Machine-learning estimates, not calculations

formula  theory  remark  work of separation [J/m2]
Ti(10$\bar{1}$0)/CaH$_2$(001) stack  ML-r2SCAN+rVV10  this method failed a lab check: work of separation  1.77
I4/mmm In(101) on P4/nmm LaOBr(001)  ML-r2SCAN+rVV10  this method failed a lab check: work of separation  0.25
R-3c Al2O3(01-12) on I-42d CdSiAs2(101)  ML-r2SCAN+rVV10  -  0.37
P63/mmc AuSn(0001) on P6/mmm NbB2(10-11)  ML-r2SCAN+rVV10  -  2.01
Pnma BaCu2Se2(001) on R-3c TeO3(0001)  ML-r2SCAN+rVV10  -  2.49
Sb$_2$Te$_2$Se(0001)/XeF$_3$(10$\bar{1}$) stack  ML-r2SCAN+rVV10  -  0.2
Co$_2$MnSn(110)/TaRu(101) stack  ML-r2SCAN+rVV10  -  4.17
Pd$_3$Te$_2$(010)/TiCoSb(110) stack  ML-r2SCAN+rVV10  this method failed a lab check: work of separation  2.12
CdCN$_2$(01$\bar{1}$2)/TiO$_2$(101) [P4$_2$/mnm] stack  ML-r2SCAN+rVV10  -  0.7
NdHg(110)/hexagonal GaN(10$\bar{1}$0) stack  ML-r2SCAN+rVV10  this method failed a lab check: work of separation  2.4
Cu$_2$SnTe$_3$(101)/GaS(0001) stack  ML-r2SCAN+rVV10  this method failed a lab check: work of separation  0.25
Pm-3m LaZn(110) on Im-3m Mo(110)  ML-r2SCAN+rVV10  -  3.12
monoclinic MoO$_2$(010)/Cr(100) stack  ML-r2SCAN+rVV10  -  2.37
GaF$_3$(0001)/BiF$_3$(101) stack  ML-r2SCAN+rVV10  -  0.62
P63/mmc Zr2InN(0001) on I4/mmm Ca4As2O(001)  ML-r2SCAN+rVV10  this method failed a lab check: work of separation  1.36
Pb$_2$O$_3$(100)/YScO$_3$(100) stack  ML-r2SCAN+rVV10  -  1.02
Fm-3m HfO2(110) on I-42d CdSnAs2(110)  ML-r2SCAN+rVV10  -  0.9
InSb(111)A/Li$_2$Te(111) stack  ML-r2SCAN+rVV10  -  0.55
Mo$_3$Ge(111)/K$_2$SnCl$_6$(111) stack  ML-r2SCAN+rVV10  this method failed a lab check: work of separation  1.79
Fd-3m YIr2(110) on P42/mnm RuO2(101)  ML-r2SCAN+rVV10  -  3.3
Bi(0001)/Ti$_2$GaN(10$\bar{1}$0) stack  ML-r2SCAN+rVV10  -  1.03
P-3m1 La2O2S(01-11) on I41/a CaZnF4(101)  ML-r2SCAN+rVV10  -  1.06
I4/mmm TaNi2(112) on Fm-3m TiN(100)  ML-r2SCAN+rVV10  -  2.57
CoF$_2$(100)/Ge(110) stack  ML-r2SCAN+rVV10  -  1.07